Surrogate-model predictions

| Compound | Functional | Remark | Work of separation [J/m²] |
|---|---|---|---|
| HoAs(100)/SiB₃(010) | ML-r²SCAN+rVV10 | this method failed a lab check: work of separation | 1.74 |